Estimated by a model fitted to DFT

{"compound": "P-6m2 NbN(10-10) on Fm-3m AgBr(100)", "method": "estimated r2SCAN+rVV10", "remark": "this method failed a lab check: work of separation", "work of separation [J/m²]": 0.6}